{"formula": "CaCoRuB₂", "sg": "#119", "xc": "ML-DFT-r2SCAN", "plasma frequency [eV]": 3.48}
{"formula": "AcZrO2N", "sg": "Pnma", "case": "(001) surface, from the bulk band edges", "xc": "ML-DFT-r2SCAN", "ionization energy [eV]": 4.29}
{"formula": "Sr₃FeCrO₆", "sg": "#147", "case": "at 300 K", "xc": "ML-r²SCAN+U", "isotopically pure lattice thermal conductivity [W/(m K)]": 4.9}
{"formula": "S₉H₅P₃", "sg": "#14", "case": "P vacancy", "xc": "ML-DFT-HSE06", "remark": "further charges may be stable", "transition level above valence band (0/-1) [eV]": 1.90}
{"formula": "Ag₅MgSbO₆", "sg": "#163", "xc": "ML-DFT-r2SCAN", "shear modulus [GPa]": 32.0}
{"formula": "cubic CoSi₂(110)/Nowotny–Juza LiZnN(100)", "xc": "ML-r²SCAN+rVV10 with HSE06 band edges", "remark": "this method failed a lab check", "electron barrier [eV]": 0.96}
{"formula": "La2Au12Ga7", "sg": "P-3", "case": "(12-30) surface", "xc": "ML-DFT-r2SCAN", "work function [eV]": 4.25}
{"formula": "TlAlS3", "sg": "Cc", "xc": "ML-r²SCAN+rVV10", "mean lattice thermal conductivity with one isotope of each element at 300 K by the Boltzmann equation in r2SCAN [W/(m K)]": 0.69}
{"formula": "Bi₂HgS₄", "sg": "#12", "xc": "ML-DFT-HSE06", "estimated band gap [eV]": 1.85}
{"formula": "RbSb₂Se₄", "sg": "#2", "case": "La replacing Rb", "xc": "ML-DFT-HSE06", "remark": "further charges may be stable", "transition level above valence band (+1/0) [eV]": 1.38}
{"formula": "interface of In₀.₈₁₂₅Ga₀.₁₈₇₅As with ZnS₀.₁₈₇₅Se₀.₈₁₂₅, coherently strained to (001)-oriented InP", "xc": "ML-HSE06 + spin-orbit coupling", "remark": "this method failed a lab check", "electron barrier from the first layer into the second [eV]": 0.72}
{"formula": "OsSi on amorphous Al2O3", "xc": "ML-DFT-r2SCAN", "remark": "a learned potential made the glass; this method failed a lab check", "effective work function [eV]": 4.22}
{"formula": "PdBi₂ deposited on AlGaN₂(10-10)", "xc": "ML-r²SCAN with HSE06 band edges", "remark": "this method failed a lab check", "electron barrier [eV]": 2.05}
{"formula": "thorium heptaphosphide (ThP₇)", "sg": "#19", "case": "P self-interstitial", "xc": "ML-DFT-HSE06", "remark": "further charges may be stable", "transition level above valence band (+1/0) [eV]": 0.98}
{"formula": "Si₃₇Ga₁₅Te₄₈ glass", "xc": "ML-DFT-r2SCAN", "remark": "a learned potential made the glass", "static dielectric constant": 13.2}
{"formula": "gallia (Ga₂O₃)", "sg": "#60", "case": "F replacing O", "xc": "ML-DFT-HSE06", "remark": "further charges may be stable", "transition level above valence band (+1/0) [eV]": 4.35}
{"formula": "Rb₂LiInBr₆", "sg": "#225", "xc": "ML-r²SCAN+rVV10", "estimated band gap [eV]": 2.21}
{"formula": "Zr₂N₂Se", "sg": "#194", "case": "Br replacing Se", "xc": "ML-r²SCAN with HSE06 band edges", "remark": "further charges may be stable", "transition level above valence band (+1/0) [eV]": 1.17}
{"formula": "50.8ZrO₂–45.6TiO₂–3.6La₂O₃ glass (mol%)", "xc": "ML-r²SCAN+rVV10", "remark": "a learned potential made the glass", "Young's modulus [GPa]": 127}
{"formula": "interface of Cd₀.₀₆₂₅Zn₀.₉₃₇₅O with In₀.₀₆₂₅Al₀.₈₁₂₅Ga₀.₁₂₅N, coherently strained to (0001)-oriented GaN", "xc": "ML-HSE06 + spin-orbit coupling", "remark": "this method failed a lab check", "hole barrier from the first layer into the second [eV]": 0.60}
{"formula": "Ba₂MoF₈", "sg": "#12", "xc": "ML-DFT-HSE06", "electronic permittivity": 2.28}
{"formula": "Al2Te2Se", "sg": "Imm2", "case": "(100) surface", "xc": "ML-RPBE", "adsorption energy of H by RPBE [eV]": 0.61}
{"formula": "Na₆Li₄Te₁₀O₃₅", "sg": "#87", "xc": "ML-HSE06+D3", "formation energy [eV/atom]": -1.29}
{"formula": "Al₄V₈C₃N", "sg": "#38", "xc": "ML-DFT-r2SCAN", "remark": "without LO-TO splitting", "highest zone-center phonon frequency [cm-1]": 772}
{"formula": "strontium orthoborate (Sr₃(BO₃)₂)", "sg": "#12", "xc": "ML-DFT-r2SCAN", "static dielectric constant": 9.2}
{"formula": "ScSe on Ge(110)", "xc": "ML-DFT-r2SCAN", "interface energy [J/m²]": 0.36}
{"formula": "Na₄Y₂CrAu₃S₁₁", "sg": "#10", "xc": "ML-DFT-HSE06", "estimated band gap [eV]": 1.50}
{"formula": "Pt₃O₂(TeO₃)₂", "sg": "#12", "xc": "ML-r²SCAN+U+rVV10", "bulk modulus [GPa]": 61}
{"formula": "interface of GaSb with In₀.₅₆₂₅Ga₀.₄₃₇₅As₀.₆₂₅Sb₀.₃₇₅, coherently strained to (001)-oriented GaAs", "xc": "ML-HSE06 + spin-orbit coupling", "remark": "this method failed a lab check", "electron barrier from the first layer into the second [eV]": -0.39}
{"formula": "(101) Sc₂Au₄O₅ surface", "sg": "#52", "xc": "ML-DFT-r2SCAN", "ionization energy [eV]": 5.45}
{"formula": "barium trisulfide (BaS₃)", "sg": "#113", "case": "Sb replacing S", "xc": "ML-r²SCAN+rVV10 with HSE06 band edges", "remark": "further charges may be stable", "transition level above valence band (0/-1) [eV]": 1.24}
{"formula": "ScMg₈", "sg": "#139", "xc": "ML-DFT-r2SCAN", "plasma frequency [eV]": 4.68}